Machine-learning estimates, not calculations

Formula, Space group, Case, Method, Migration barrier [eV]
GaSb (gallium antimonide), -, "diffusion of gallium-site tungsten via gallium vacancies, q = 0", ML-estimated DFT (r2SCAN), 2.06
4H-SiC, "P63mc, hexagonal", "diffusion of carbon-site sulfur via carbon vacancies, q = 0", ML-predicted DFT (r2SCAN), 4.06
ZnS, F-43m, "Ti migration by the interstitial mechanism, zinc-blende, charge +2", ML-predicted DFT (r2SCAN), 1.24
tetragonal ZrO2, "P42/nmc, tetragonal", "chromium hopping between interstitial positions, q = +2", estimated DFT (r2SCAN), 2.06
diamond-cubic C, "Fd-3m, cubic", "silicon hopping between interstitial positions, q = -2", surrogate hybrid DFT (HSE06), 4.64
AlN, P63mc, "Se migration by the vacancy mechanism, wurtzite, on N's site, paired with a vacancy of N, charge +2", estimated DFT (r2SCAN), 4.82
ZnTe (zinc telluride), -, "diffusion of tellurium-site arsenic via tellurium vacancies, q = -1", surrogate DFT (r2SCAN), 2.04
MgO (magnesium oxide), -, "arsenic hopping between interstitial positions, q = +5", surrogate DFT (r2SCAN), 3.05
β-Si3N4, "P63/m, hexagonal", "helium hopping between interstitial positions, q = +2", ML-estimated DFT (r2SCAN), 0.28
bixbyite Y2O3, "Ia-3, cubic", "phosphorus hopping between interstitial positions, q = +5", surrogate DFT (r2SCAN), 2.67
orthorhombic YF3, "Pnma, orthorhombic", "diffusion of fluorine-site arsenic via fluorine vacancies, q = -1", ML-predicted DFT (r2SCAN), 1.38
LaAlO3, R-3c, "H migration by the interstitial mechanism, rhombohedral, charge -1", surrogate DFT (r2SCAN), 0.94
zircon-type HfSiO4, "I41/amd, tetragonal", "palladium hopping between interstitial positions, q = +4", ML-DFT (r2SCAN), 1.3
ZnO (zinc oxide), -, "selenium hopping between interstitial positions, q = 0", surrogate DFT (r2SCAN), 0.82
corundum Al2O3, "R-3c, rhombohedral", "diffusion of aluminum-site niobium via aluminum vacancies, q = -2", surrogate DFT (r2SCAN), 2.75
HfO2, P21/c, "Cu migration by the interstitial mechanism, monoclinic, charge 0", ML-estimated DFT (r2SCAN), 1.91
BAs, F-43m, "Sb migration by the interstitial mechanism, zinc-blende, charge -1", ML-predicted DFT (r2SCAN), 1.67
NiSi, Pnma, "Cu migration by the vacancy mechanism, orthorhombic, on Si's site, paired with a vacancy of Si", ML-estimated DFT (r2SCAN), 1.68
WS2, P63/mmc, "As migration by the interstitial mechanism, bulk 2H, charge +1", ML-hybrid DFT (HSE06), 0.83
CdTe (cadmium telluride), -, "vanadium hopping between interstitial positions, q = +2", estimated DFT (r2SCAN), 0.97
α-quartz SiO2, "P3221, trigonal", "niobium hopping between interstitial positions, q = +5", surrogate hybrid DFT (HSE06), 1.17
rhombohedral LiTaO3, "R3c, rhombohedral", "tin hopping between interstitial positions, q = +4", ML-DFT (r2SCAN), 2.86
tetragonal SrTiO3, "I4/mcm, tetragonal", "tantalum hopping between interstitial positions, q = +3", estimated DFT (r2SCAN), 2.5
TiSi2, Fddd, "Sn migration by the vacancy mechanism, C54, on Si's site, paired with a vacancy of Si", ML-estimated DFT (r2SCAN), 1.13